ML estimates for materials that may not exist (not first-principles results).

- Al16H8O10P2 (I4122): ML-r²SCAN+rVV10 ab-plane effective electron mass 1.37 m₀
- Na4Si2Ge3O12 (R-3c): ML-r²SCAN ab-plane effective electron mass 0.43 m₀
- RbNa4Be4H12AuBr4 (R32): ML-r²SCAN+rVV10 ab-plane effective electron mass 1.30 m₀
- magnesium molybdate (I41/a): ML-r²SCAN ab-plane effective electron mass 2.24 m₀